Surrogate-model predictions

compound; method; remark; ideal work of separation [J m⁻²]
film of NbRh3(110) [Pm-3m] on KF(100) [Fm-3m]; ML-predicted r2SCAN+rVV10; this method failed a lab check: work of separation; 0.87
film of Sn(110) [I41/amd] on Ni3Se2(10-11) [R32]; ML-predicted r2SCAN+rVV10; -; 1.21
P6/mmm ThNi2(10-11) on Cmcm YGe(001); ML-predicted r2SCAN+rVV10; -; 2.34
film of LaGa2(0001) [P6/mmm] on BaCu2O2(100) [I41/amd]; ML-predicted r2SCAN+rVV10; this method failed a lab check: work of separation; 1.64
P42/mnm IrO2(101) on P42/mnm Ti2N(111); ML-predicted r2SCAN+rVV10; -; 5.55
Fm-3m Pt(100) on I4/mcm CuAl2(101); ML-predicted r2SCAN+rVV10; -; 4.98
film of TaIr3(110) [Pm-3m] on ZnSiAs2(100) [I-42d]; ML-predicted r2SCAN+rVV10; this method failed a lab check: work of separation; 2.88
film of In(001) [I4/mmm] on Cu3PSe4(110) [Pmn21]; ML-predicted r2SCAN+rVV10; this method failed a lab check: work of separation; 0.5
Fe(110) on Sr2TiO4(001) (K2NiF4 structure); ML-predicted r2SCAN+rVV10; this method failed a lab check: a work of adhesion's change between two substrates; 1.12
film of NiB(010) [Cmcm] on ScAl3(100) [Pm-3m]; ML-predicted r2SCAN+rVV10; -; 3.64
film of ZnTe(110) [F-43m] on TiPtSn(110) [F-43m]; ML-predicted r2SCAN+rVV10; -; 1.8
Fd-3m YPt2(110) on P63/mmc Ti2GaC(0001); ML-predicted r2SCAN+rVV10; -; 4.37
film of ScAl3(111) [Pm-3m] on CaSe(100) [Fm-3m]; ML-predicted r2SCAN+rVV10; this method failed a lab check: work of separation; 0.63
P6/mmm AlB2(10-12) on P21/c Co2Al9(001); ML-predicted r2SCAN+rVV10; -; 3.4
film of Bi(0001) [R-3m] on PbTe(111) [Fm-3m]; ML-predicted r2SCAN+rVV10; this method failed a lab check: work of separation; 0.43
film of RhSi(110) [P213] on CaZrO3(001) [Pnma]; ML-predicted r2SCAN+rVV10; this method failed a lab check: work of separation; 1.36
film of Nb(111) [Im-3m] on KTaO3(110) [Pm-3m]; ML-predicted r2SCAN+rVV10; this method failed a lab check: work of separation; 2.02
film of ZrMo2(111) [Fd-3m] on Ho(0001) [P63/mmc]; ML-predicted r2SCAN+rVV10; -; 3.72
film of Co(0001) [P63/mmc] on K3As(0001) [P63/mmc]; ML-predicted r2SCAN+rVV10; this method failed a lab check: work of separation; 0.72
film of Ta2C(10-10) [P-3m1] on MgO(100) [Fm-3m]; ML-predicted r2SCAN+rVV10; this method failed a lab check: work of separation; 1.7
Pm-3m FeNi3(110) on Imma SiB3(010); ML-predicted r2SCAN+rVV10; this method failed a lab check: work of separation; 3.85
film of Mo2GaC(0001) [P63/mmc] on W2C(010) [Pbcn]; ML-predicted r2SCAN+rVV10; -; 5.55
film of HfB2(0001) [P6/mmm] on PtSe2(0001) [P-3m1]; ML-predicted r2SCAN+rVV10; -; 2.55
film of TiB(001) [Pnma] on Cu2O(111) [Pn-3m]; ML-predicted r2SCAN+rVV10; this method failed a lab check: work of separation; 3.57